crystal & symmetry & case & functional & remark & result \\
\hline
a-LaSiAlON (15.4 at.% La, 14.2 at.% Si, 10.9 at.% Al, 42.8 at.% O and 16.7 at.% N) & - & - & ML-r2SCAN+rVV10 & a learned potential made the glass & Young's modulus 101 GPa \\
Ba0.5Pb0.5Hf0.75Ti0.25O3/BaSn0.5Ge0.5O3 on La0.5Y0.5ScO3(001) & - & - & an ML model of a dielectric-dependent hybrid + spin-orbit coupling & this method failed a lab check & CBM of BaSn0.5Ge0.5O3 relative to Ba0.5Pb0.5Hf0.75Ti0.25O3 -2.36 eV \\
amorphous Hf47Al42Si11 oxide & - & - & ML-r2SCAN+rVV10 & a learned potential made the glass & formation energy -3.44 eV atom⁻¹ \\
Al(111) on SrO-ended SrTiO3(001) & - & - & ML-r2SCAN+rVV10 & this method failed a lab check & W_sep 0.92 J m⁻² \\
Mo4ZnSi7 & I-4m2 & (112) surface & ML-r²SCAN & - & surface energy per unit area 2.13 J m⁻² \\
cubic TiMg6O8 & Fm-3m, cubic & Eu_Mg & ML-r2SCAN with HSE06 band edges & further charges may be stable & (0/+) level relative to the valence band maximum 3.49 eV \\
orthorhombic Ta3TiB4 & Pmm2, orthorhombic & (100)-oriented surface & ML-r²SCAN & - & work function Φ 3.95 eV \\
Cu3Au(111) on ScPO4(100) (zircon structure) & - & - & ML-r2SCAN+rVV10 with HSE06 band edges & - & Schottky barrier Φ_n 2.20 eV \\
Sr2GaTaO6 & R-3m & - & ML-r²SCAN & - & estimated bandgap 4.23 eV \\
hexagonal IrAuLa & P-62m, hexagonal & iridium–gold anti-site defect pair, charge: 0 & ML-r²SCAN & - & energy required to interchange two atoms on nearby lattice sites 0.38 eV \\
orthorhombic NbTe4 & Pmmn, orthorhombic & (001)-oriented surface & ML-r2SCAN+rVV10 & - & surface energy per unit area 0.22 J m⁻² \\
monoclinic Y2OS2 & P21/c, monoclinic & - & ML-r²SCAN & - & ΔE_f -2.95 eV atom⁻¹ \\